Learned estimates of DFT results for real and hypothetical materials (not first-principles results):

Calculations on ScNi on a SiGe (110) substrate with ML-r2SCAN yield an interfacial energy of -0.6 J m-2. Calculations on monoclinic Sc2GaInTe6 (Cm, No. 8) with ML-r2SCAN yield a G-modulus of 15 GPa. Calculations on a film of CsCl-type PrHg (100) on monoclinic V2O5 (001) with ML-r2SCAN+rVV10 with HSE06 band edges (remark: this method failed a lab check; 4f levels left out) yield an electron barrier height of 0.2 eV. With ML-r2SCAN, we obtain for tetragonal IrZnAl4 (P4/mmm, No. 123) an E_f of -0.4 eV atom⁻¹.